Estimates, from a fitted model

Table. ML-estimated E_g [eV].
YCeS3 (#62): 1.38
Li2Se0.03S0.97: 4.20
V3PPb3O12: 2.59
Zn3MnBaAs4: 0.50
Al2CuAgSe4: 2.59
InHg4As4.75Br1.25: 1.17
YbO2Tl2 (#164): 1.80
SnCs4I6: 3.06
In0.5Al0.5Se: 1.33
Be0.61Zn0.39Se: 3.90
boron selenide (B2Se3): 2.29
NaLiTe0.92Se0.08: 2.91
Zn0.2Mn0.8Ga2Se4: 2.51
Na2H9Re: 5.43
KFeB3O6: 3.27
Tb2KAsSe4: 1.50